Surrogate-model predictions

ML-estimated HSE06 gives a complex of one Mg atom in place of a host Si atom and a single Te atom replacing N at nearest-neighbour separation in β-Si3N4 (remark: shallow levels aren't counted) a transition level below conduction band (0/-1) of 3.83 eV. surrogate HSE06 predicts that the Ca_Ga-Y_Ga pair in wurtzite GaN (remark: shallow levels aren't counted) has a charge transition level (0/-1) below the conduction band minimum of 2.65 eV. ML-HSE06 gives P at a site normally held by O as a nearest neighbour of the Mg-on-Ga substitution in beta-Ga2O3 (C2/m) (remark: shallow levels aren't counted) a distance of the -1/-2 level below the conduction band of 0.95 eV. ML-predicted HSE06 gives a complex of substitutional beryllium on the scandium sublattice and an extra, interstitial chlorine atom in bixbyite Sc2O3 (remark: shallow levels aren't counted) a transition level below conduction band (-1/-2) of 1.38 eV. ML-estimated HSE06 gives the nearest-neighbour pair of the Na_Si substitutional defect and substitutional Se on the Si site in c-Si (remark: shallow levels aren't counted) a CBM-referenced depth of ε(+1/0) of 0.38 eV. estimated HSE06 predicts that the Pt-on-Ge substitution paired with an interstitial Be atom at nearest-neighbour distance in SiGe, ordered as zinc blende (the real alloy is random) (remark: shallow levels aren't counted) has an energy of the 0/-1 transition below the conduction band bottom of 0.25 eV.